Task: estimate the ML-r2SCAN+rVV10 result for NdCo7NiSe7Cl8 [Cc].
Answer: formation energy -0.83 eV/atom

Q: What does ML-r2SCAN0 give for AgAl(SeO4)2 [C2/m]?
A: The formation energy is -1.19 eV/atom.

Task: estimate the ML-optB86b-vdW result for Rb14Y14V4NiS29 [Amm2].
Answer: formation energy -1.75 eV/atom

Task: estimate the ML-r2SCAN+rVV10 result for B10H12N2O8S2 [P-1].
Answer: formation energy -1.07 eV/atom